According to ML-HSE, N-site Si (SiN) in aluminium nitride (F-43m) (remark: further charges may be stable) has a (+1/0) CTL below the CBM of 2.2 eV.

According to ML-r²SCAN+rVV10 with HSE06 band edges, a native Te interstitial (Teᵢ) in ordered Hg₀.₈₇₅Zn₀.₁₂₅Te (F-43m) (remark: further charges may be stable) has a (+1/0) CTL below the CBM of 0.1 eV.

At the ML-r²SCAN with HSE06 band edges level, a native S interstitial (Sᵢ) in Zn₅Ca₃Te₄S₄ (I4₁/a) (remark: further charges may be stable) shows a (+1/0) CTL below the CBM of 2.4 eV.

At the ML-r²SCAN+rVV10 with HSE06 band edges level, F on Te's site in InSiTe3 (C2/m) (remark: further charges may be stable) shows a (+1/0) CTL below the CBM of 0.0 eV.

At the ML-HSE level, a missing Zr atom (VZr) in Ti₃Zr₁₅Ge₂O₄₀ (I-42m) (remark: further charges may be stable) shows a (+1/0) CTL below the CBM of 3.7 eV.

At the ML-r²SCAN with HSE06 band edges level, Zn-site Cr (CrZn) in Zn₄P₆SeN₁₂ (I-43m) (remark: further charges may be stable) shows a (+1/0) CTL below the CBM of 3.4 eV.

According to ML-r²SCAN+rVV10 with HSE06 band edges, Bi-site Te (TeBi) in InBiSr₂S₅ (Cmc2₁) (remark: further charges may be stable) has a (+1/0) CTL below the CBM of 1.0 eV.

According to ML-r²SCAN with HSE06 band edges, interstitial H (Hᵢ) in Rh₃Pa₃Sb₄ (I-43d) (remark: further charges may be stable) has a (+1/0) CTL below the CBM of 0.2 eV.

At the ML-r²SCAN+rVV10 with HSE06 band edges level, Ag-site Sr (SrAg) in AlAgTeSe (I2₁2₁2₁) (remark: further charges may be stable) shows a (+1/0) CTL below the CBM of 0.0 eV.

According to ML-HSE, Sr on Ag's site in YAgTe2 (P-421m) (remark: further charges may be stable) has a (+1/0) CTL below the CBM of 0.0 eV.

At the ML-HSE level, a missing P atom (VP) in Al₂Ca₃P₄ (C2/c) (remark: further charges may be stable) shows a (+1/0) CTL below the CBM of 0.5 eV.

At the ML-r²SCAN with HSE06 band edges level, La on Ca's site in Sr2CaBN3 (P4/mmm) (remark: further charges may be stable) shows a (+1/0) CTL below the CBM of 0.0 eV.